Estimated by a model fitted to DFT

zirconia(001) (tetragonal zirconia structure)/bismuth(0001) interface by estimated r²SCAN+rVV10 (remark: this method failed a lab check: a work of adhesion's change between two substrates) -> work of separation (WoS) 0.3 J/m^2